Estimates from a network trained on simulations for possibly hypothetical materials (not first-principles results)

Within ML-GW (G0W0 from HSE06), C₁₅H₁₅Cl₂N₃O₄ (space group P1̄) is found to have an estimated E_gap of 4.90 eV.